Surrogate-model predictions

ML-estimated HSE06 gives a pair made of a carbon-on-oxygen substitution and vanadium at an interstitial site in monoclinic HfO<sub>2</sub> (space group P2<sub>1</sub>/c, No. 14) a pair binding energy (energy cost of separating the pair) for (C<sub>O</sub>-vanadium<sub>i</sub>)<sup>••••••••</sup> formed from C<sub>O</sub><sup>••••••</sup> + vanadium<sub>i</sub><sup>••</sup> of -1.97 eV.
ML-estimated HSE06 gives a nearest-neighbor P<sub>Si</sub>–Cl<sub>i</sub> pair in 4H-SiC a pair binding energy (energy cost of separating the pair) for Fermi energy at the valence band edge of -0.32 eV.